Rough figures, taken from calculations and perturbed at random.

The approximate r2SCAN number for the (+2/0) charge transition level above the VBM of a missing O atom in θ-aluminum oxide is about 2.9 eV.
Density functional theory with approximate r2SCAN puts the (0/-1) charge transition level above the VBM for a Ti atom occupying a Si lattice site in 4H-silicon carbide at 2.91 eV.
Within approximate HSE06, the (0/-1) charge transition level above the VBM for the complex formed by N at a substitutional site and Sn at a substitutional site in diamond (carbon) comes to 3.72 eV.
What does approximate PBE0 give for the (0/-1) charge transition level above the VBM of the complex formed by an Ag atom occupying a Zn lattice site and a Mg atom occupying a Zn lattice site in zincite (zinc(II) oxide)? 1.67 eV.
For the complex formed by a Cu atom occupying a Zn lattice site and a S atom occupying an O lattice site in wurtzite zinc(II) oxide (#186) (remark: Cu_Zn–S_O(+4) may not be converged; Cu_Zn–S_O can rearrange into a lower defect), we find the approximate r2SCAN (+4/+2) charge transition level above the VBM to be -1.27 eV.
What does approximate HSE06 give for the (0/-1) charge transition level above the VBM of a missing Ca atom in α-calcium fluoride (remark: the host may rearrange around v_Ca(0))? 1.55 eV.
Note that the approximate r2SCAN (+1/0) charge transition level above the VBM for C on As's site next to a vacancy of As in cubic BAs (F-43m) (remark: C_As–v_As(0) can rearrange into a lower defect; at or just beyond a band edge in HSE06) is -0.52 eV.
With approximate PBE0, the (0/-1) charge transition level above the VBM for the complex formed by a Mg atom occupying a Hf lattice site and an Y atom occupying a Zr lattice site in HZO (#7, long-range-ordered alloy) (remark: the host may rearrange around Mg_Hf–Y_Zr(0)) is about 1.63 eV.
The approximate HSE06 data give the (+3/+1) charge transition level above the VBM for Sn on Ga's site next to a vacancy of O in beta-Ga2O3 (C2/m) (remark: Sn_Ga–v_O(+3) has rearranged away from the named sites) as 2.2 eV.
Question: For the complex formed by an Al atom occupying a Ge lattice site and a N atom occupying an O lattice site in quartz-type germania, what is the (-1/-2) charge transition level above the VBM in approximate HSE06? Answer: 4.77 eV.
Density functional theory with approximate r2SCAN puts the (-3/-4) charge transition level above the VBM for the complex formed by a Be atom occupying an Al lattice site and a missing Al atom in zincblende aluminum arsenide (remark: Be_Al–v_Al can rearrange into a lower defect) at about 1.58 eV.
Entry for the complex formed by a N atom occupying an O lattice site and a Si atom occupying an Y lattice site in bixbyite yttria: approximate PBE0 (+3/+2) charge transition level above the VBM = about 2.23 eV.
In the approximate PBE0 description of the complex formed by a C atom occupying an O lattice site and a La atom occupying an Al lattice site in α-aluminum oxide, the (0/-1) charge transition level above the VBM is about 5.1 eV.
We report the approximate HSE06 (-1/-2) charge transition level above the VBM for the complex formed by a Nb atom occupying a Hf lattice site and a Sr atom occupying a Hf lattice site in monoclinic hafnia as about 4.44 eV.
The predicted (+1/0) charge transition level above the VBM for a Ga atom occupying a Zr lattice site in baddeleyite (zirconium dioxide) (remark: the host may rearrange around Ga_Zr(+1)), using approximate HSE06, is about 0.0 eV.
Density functional theory with approximate PBE0 puts the (0/-2) charge transition level above the VBM for the complex formed by an Y atom occupying a Ge lattice site and an Y atom occupying a Ge lattice site in α-quartz germania (#152) (remark: Y_Ge–Y_Ge(-2) has rearranged away from the named sites) at about 3.1 eV.
We report the approximate HSE06 (0/-1) charge transition level above the VBM for the complex formed by a N atom occupying an O lattice site and a Sr atom occupying a Zr lattice site in baddeleyite (zirconium dioxide) (remark: N_O–Sr_Zr(0) has rearranged away from the named sites; the host may rearrange around N_O–Sr_Zr(0)) as 2.52 eV.
